crystal, space group, method, refractive index at 589 nm (E ⊥ c)
Li₃I₂Cl, "P3m1, No. 156", ML-r²SCAN+rVV10 shifted to the HSE06 gap, 1.8
Mg₉Sn₂Po₃SO₂₃, "P4/mmm, No. 123", ML-r²SCAN shifted to the HSE06 gap, 2.1
Na2SeS, P-6m2, ML-r²SCAN shifted to the HSE06 gap, 2.0
CaZrV₂O₈, "P-3m1, No. 164", ML-r²SCAN shifted to the HSE06 gap, 2.0